A fitted model's guesses for real and hypothetical materials.

Formula & Space group & Case & Theory & Remark & Result \\
\hline
GaInLi$_2$S$_4$ & I-4 & - & ML-r2SCAN+rVV10 & - & shear modulus 20 GPa \\
Fe$_2$O$_{12}$P$_3$ & R-3c & - & ML-r2SCAN, quasi-harmonic to first order & - & mean linear thermal expansion coefficient at 300 K from r2SCAN 10 10⁻⁶/K \\
CuRhO$_2$(01-12) with a Nd$_2$O$_3$(0001) overlayer & - & - & ML-r2SCAN+rVV10 & this method failed a lab check & work of separation 1.6 J/m2 \\
C$_3$CoCr$_2$PdY$_6$Zn$_2$ & P4/mmm & - & ML-DFT (r2SCAN) & - & bulk modulus 96 GPa \\
interface of LaScO$_3$ with LaGa$_x$In$_{1-x}$O$_3$ (x = 0.5), (001) orientation, at the in-plane lattice constant of SrSnO$_3$ & - & - & an ML model of a dielectric-dependent hybrid + SOC & this method failed a lab check & VBO (LaScO$_3$ − LaGa$_{0.5}$In$_{0.5}$O$_3$) 0.0 eV \\
La5Si3 & P312 & - & ML-DFT (r2SCAN) & - & estimated energy gap 0.0 eV \\
Hf$_4$N$_9$Pd$_2$Y$_6$ & P2/m & V$_{\mathrm{N}}$ migration, path: the easiest & ML-r2SCAN on a learned potential's paths & - & activation energy for migration 2.6 eV \\
NiAl(110) on ζ-Fe2N-structured V$_2$C(110) & - & - & ML-r2SCAN+rVV10 & this method failed a lab check & work of separation 3.5 J/m2 \\
Zr5Ni4 & Pnma & - & ML-DFT (r2SCAN) & - & heat of formation -0.4 eV per atom \\
CaTmAu2 & Fm-3m & - & ML-PBEsol + SOC & - & intrinsic resistivity at 300 K 16 micro-ohm cm \\
Ti(0001) on tugarinovite-structured WO$_2$(100) & - & - & ML-r2SCAN+rVV10 & this method failed a lab check & work of separation 3.9 J/m2 \\
antimony selenobromide(010) & Pmmn & - & ML-r2SCAN+rVV10 & - & IP 5.9 eV \\
HfGe & F-43m & - & ML-HSEsol & - & heat of formation -0.2 eV per atom \\
GaSb(110) contacted by tetragonal MoO$_2$(101) & - & - & ML-r2SCAN+rVV10 with HSE06 band edges & this method failed a lab check & Schottky barrier to the conduction band 0.5 eV \\
TbTe & Fm-3m & - & ML-r2SCAN+rVV10 & - & heat of formation -1.5 eV per atom \\
58.7Y$_2$O$_3$·41.3SiO$_2$ glass & - & - & ML-DFT (r2SCAN) & a learned potential made the glass & static relative permittivity 15 \\
monocalcium aluminate(10-12) & P-31m & - & ML-DFT (r2SCAN) & - & IP 5.9 eV \\
Ag3Rh & I4/mcm & neutral Rh vacancy, Rh-rich & ML-DFT (r2SCAN) & - & E$_{form}$ 0.7 eV \\
Ni$_2$Pd$_9$Zn & P4/mmm & - & ML-DFT (r2SCAN) & - & estimated energy gap 0.0 eV \\
Au6Mg3Al & P21/m & - & ML-DFT (r2SCAN) & - & plasma energy ħω_p 6.0 eV \\
GeSi3O3N & Pm & (010) surface & ML-DFT (r2SCAN) & - & IP 5.5 eV \\
P63mc BeO(10-10) on Fm-3m SnTe(110) & - & - & ML-r2SCAN+rVV10 with HSE06 band edges & - & VBO (BeO − SnTe) -4.3 eV \\
CsBr(110) with a PbZrO$_3$(001) overlayer & - & - & ML-r2SCAN+rVV10 & this method failed a lab check & work of separation 0.6 J/m2 \\
La2Cu2ReW3O13 & P-1 & - & ML-r2SCAN+U & - & shear modulus 60 GPa \\
CCaN$_2$W$_2$ & P6$_3$/mmc & - & ML-DFT (r2SCAN) & - & bulk modulus 276 GPa \\
ML arsenene contacted by Ru(10-11) & - & - & ML-r2SCAN+rVV10 & - & energy per unit area to separate the interface into unrelaxed slabs 2.9 J/m2 \\
interface of In$_{0.375}$Al$_{0.4375}$Ga$_{0.1875}$As with In$_x$Ga$_{1-x}$As (x = 0.6875), (001) orientation, at the in-plane lattice constant of InP & - & - & ML-HSE06 + SOC & this method failed a lab check & VBO (In$_{0.375}$Al$_{0.4375}$Ga$_{0.1875}$As − In$_{0.6875}$Ga$_{0.3125}$As) -0.2 eV \\
CaGeSeCl & P-3m1 & - & ML-DFT (r2SCAN) & - & heat of formation -1.6 eV per atom \\
NNbTi$_2$Zr & Cmcm & - & ML-DFT (r2SCAN) & - & intrinsic resistivity at 300 K 41 micro-ohm cm \\
LuGa3O6 & P21/c & - & ML-DFT (r2SCAN) & - & static dielectric constant κ 17 \\
amorphous ZrO$_2$ with a crystalline ZrTiC$_2$ overlayer & - & - & ML-DFT (r2SCAN) & a learned potential made the glass; this method failed a lab check & effective work function 4.6 eV \\
MnO$_5$PSn & P-1 & neutral V$_{\mathrm{P}}$ defect, under phosphorus-rich conditions & ML-r2SCAN+U & - & E$_{form}$ 10.0 eV \\